{"compound": "Na6MnI2Br6", "space_group": "Fm-3m", "method": "ML-r²SCAN+U shifted to the HSE06 gap", "α_dir(589 nm) [per μm]": 0}
{"compound": "tetragonal spinel Zn2TiO4", "method": "ML-r2SCAN", "highest infrared intensity among the vibrational modes [km/mol]": 1349}
{"compound": "CuTaWO7", "space_group": "C2/c", "method": "ML-r2SCAN", "bandgap pressure coefficient αP [meV/GPa]": 13}
{"compound": "K2AgF5", "space_group": "C2/c", "method": "ML-r2SCAN", "average phonon frequency ⟨ω⟩ [cm^-1]": 202}